formula, space group, case, functional, remark, result
P-3m1 TiTe2(0001)/P4/mmm PdHg(110) interface, -, -, ML-r²SCAN+rVV10, this method failed a lab check, ideal work of separation (W_sep) 0.88 J/m2
monoclinic Sc2GaBiSe3S3, Cc, "vacancy on the S sublattice, under the most favorable growth conditions for the defect", ML-r²SCAN+rVV10 with HSE06 band edges, further charges may be stable, defect formation energy at mid-gap 1.65 eV
Nb6RuPd, Pm-3, (210) surface, ML-DFT-r2SCAN, -, E_surf 2.64 J/m2
rhombohedral ScZrMoTc3, R3m, -, ML-DFT-r2SCAN, -, plasma energy 4.10 eV